- In2O3–ZnO–Y2O3–Ga2O3 glass (73.1 mol% In2O3, 14.8 mol% ZnO, 7.4 mol% Y2O3, 4.6 mol% Ga2O3): ML-r2SCAN meta-GGA (remark: a learned potential made the glass) static dielectric constant 16
- Sn48Ge26Si26 glass (at.%): ML-r2SCAN meta-GGA (remark: a learned potential made the glass) static dielectric constant 24
- amorphous Hf83La12Ti5 oxide: ML-r2SCAN meta-GGA (remark: a learned potential made the glass) static dielectric constant 20
- amorphous Sn62Ta24Ge14 oxide: ML-r2SCAN meta-GGA (remark: a learned potential made the glass) static dielectric constant 14
- amorphous Mg17Te50Si33: ML-r2SCAN meta-GGA (remark: a learned potential made the glass) static dielectric constant 12
- Ge24Si40Te36 glass (at.%): ML-r2SCAN meta-GGA (remark: a learned potential made the glass) static dielectric constant 17
- (La2O3)0.219(SiO2)0.358(ZrO2)0.318(Al2O3)0.106 glass: ML-r2SCAN meta-GGA (remark: a learned potential made the glass) static dielectric constant 16
- (Al2O3)0.63(Nb2O5)0.37 glass: ML-r2SCAN meta-GGA (remark: a learned potential made the glass) static dielectric constant 13